# Machine-learning estimates for known or invented materials

CdGa4O7 [No. 15], cadmium diffusion via vacancies, ion charge: 2, path: the easiest by ML-r2SCAN on a learned potential's paths → migration energy barrier 2.55 eV
Cu2SiS3 [No. 14], interstitial sulfur diffusion, path: the easiest by ML-r2SCAN+rVV10 on a learned potential's paths → migration energy barrier 0.56 eV
Ca8Pd [No. 225], calcium diffusion via vacancies, path: the easiest by ML-r2SCAN on a learned potential's paths → migration energy barrier 0.33 eV
Tl4Nb2S11 [No. 5], sulfur diffusion via vacancies, ion charge: -2, path: the easiest by ML-r2SCAN on a learned potential's paths → migration energy barrier 0.57 eV